monoclinic SnSiO3(010) (P2_1/c, #14) was studied in ML-RPBE, where its C adsorption energy (RPBE) equals 4.67 eV.
Within an ML model of a dielectric-dependent hybrid + spin-orbit coupling, the Sr0.5Ca0.5Hf0.5Sn0.5O3/BiLuO3 interface, coherently strained to (001)-oriented LaGa0.25Sc0.75O3 (remark: this method failed a lab check) is found to have an Ec(BiLuO3) - Ec(Sr0.5Ca0.5Hf0.5Sn0.5O3) of -1.39 eV.
Within ML-DD-RSH-CAM, a N-on-Ga antisite defect (NGa) in monoclinic GaB7N8 (Cm, #8) (remark: further charges may be stable) is found to have a (0/−) thermodynamic transition level above the valence band edge of 3.68 eV.
monoclinic (NH4)2VOF4·H2O (P2_1/c, #14) was studied in ML-HSE06, where its optical dielectric constant equals 2.31.
Within ML-HSE06, rhombohedral GdBiTe3 (R3m, #160) is found to have a predicted energy gap of 1.39 eV.
glassy Ag0.32Y0.24Se0.44 was studied in ML-r2SCAN (remark: a learned potential made the glass), where its static dielectric constant equals 18.9.
CeMnTeO6 (C2/c) was studied in ML-r2SCAN+U and HSE06, where its optical dielectric constant equals 4.41.
monoclinic Li3TaTeO2S (P2_1/c, #14) was studied in ML-r2SCAN, where its static relative permittivity equals 10.4.
cubic GaSb(100) (F-43m, #216) (from the bulk band edges) was studied in ML-r2SCAN+rVV10, where its ionization potential (IP) equals 4.48 eV.
monoclinic CaZn2SnCl8 (P2/m, #10) was studied in ML-r2SCAN+rVV10, where its hole mass equals 1.85 mₑ.
Within ML-r2SCANh, orthorhombic DyLiSe2 (P2_12_12_1, #19) (remark: without LO-TO splitting) is found to have a highest optical phonon frequency at Γ of 310 cm-1.
Within ML-r2SCAN, glassy Ti0.66Al0.34O1.83 (remark: a learned potential made the glass) is found to have a static dielectric constant of 21.4.
Within ML-DD-RSH-CAM, a Ge atom occupying a Sb lattice site (GeSb) in monoclinic SbAsO3 (P2_1/c, #14) (remark: further charges may be stable) is found to have a (0/−) thermodynamic transition level above the valence band edge of 2.44 eV.
Within ML-r2SCAN+U, orthorhombic Zn4Mg3O7(AsO3) (Amm2, #38) is found to have a predicted energy gap of 1.13 eV.
tetragonal Mg2ZnCo3W2N8(102) (I-42m, #121) was studied in ML-r2SCAN, where its ionization potential (IP) equals 4.22 eV.
triclinic CsH3P2O6 (P-1, #2) (T = 300 K) was studied in ML-r2SCAN, where its κ_lat without phonon-isotope scattering equals 0.87 W/m·K.